Estimates, from a fitted model

Likewise, K2CaTa2O7 possesses an ML-estimated direct bandgap of 4.07 electron volts.